Estimates, from a fitted model

For each compound: ML-estimated bandgap [electron-volts]; ML-estimated static dielectric constant; ML-estimated formation enthalpy [eV/atom]
FeAlCl6: 2.57 5.6 -1.4
NaY(Se2O5)2: 4.46 11.3 -1.6
Cu2ZnSn0.4Ge0.6S4 (I-4, tetragonal): 1.83 10.0 -0.58
HgCs2GeTe4: 1.11 10.2 -0.63
Ba5Al4Te4Se7: 2.53 10.3 -1.6
RbSnAuS3: 2.36 10.6 -0.68
V2Nb2BaO11: 2.09 26.5 -2.8
Sn0.9In0.1O2: 3.88 12.9 -2.0
Ag2Mg0.02Fe0.98KO8V2: 1.77 12.8 -1.8
BiAg5S4: 1.12 26.5 -0.17
K2Mg2SiP2Se8: 2.42 9.3 -0.9
In1.9O3Sn0.1: 3.67 13.1 -1.9
Fe2SmBO6 (Pnma, orthorhombic): 2.13 19.7 -2.5
Tm0.99PSb0.01S: 1.15 19.2 -1.7
BiCrS3 (C2/c, monoclinic): 0.59 35.6 -0.61
Sr0.25Ca0.75O: 6.22 13.2 -3.2